Estimates, from a fitted model

Columns: ML-estimated band gap E_g [eV]; ML-estimated enthalpy of formation ΔH_f [eV/atom]; ML-estimated bulk modulus K [GPa]; ML-estimated Debye θ [kelvin]
Cr0.8Be0.2Br2: 2.5 -1.03 17.7 150
Cu7GeS5I: 1.7 -0.33 71 270
SrPdBr4O12: 2.2 -0.46 24.0 230
Zn2La2Na4Se7: 2.5 -1.50 35.6 230
P3m1 CePI: 1.5 -1.56 29.1 190
monoclinic BaGe2O5 (No. 15): 4.4 -2.37 85 390
Zn2CsBBr2O3: 6.0 -1.98 25.7 190
Gd2SeI2O: 3.3 -2.46 32.5 170
Nb2BaK2Se11: 1.5 -0.97 19.5 170
monoclinic Pd3Sn2LiO6 (No. 15): 1.3 -1.34 136 350
orthorhombic Sr0.94Ba0.06K2GeSe4 (No. 23): 2.8 -1.33 22.9 190
orthorhombic CdNa2GeSe4 (No. 31): 2.3 -0.83 29.8 190
In0.11Ga0.89N: 2.9 -0.63 185 580
MnHgGe2C4: 1.8 0.42 82 310
Ca2Se0.6S0.4O: 4.1 -2.78 72 390
Zn3PSe4F3: 2.8 -1.34 36.1 220
Al0.64Ta0.0026C0.1274Ga0.23N: 4.9 -1.22 172 730
In8S2.47Te12.53: 1.1 -0.37 25.0 160
Ge0.85Si0.15O2: 5.3 -2.13 60 420
Nd2Na3CsSe5: 2.4 -1.72 30.1 200
Ba2GdErTe5: 1.3 -1.78 36.4 170
NdKSiSe4: 2.7 -1.44 24.3 190
SrAlAsTe: 1.8 -1.14 44.7 240
Zn0.92Sr0.08In2O4: 3.2 -1.92 166 420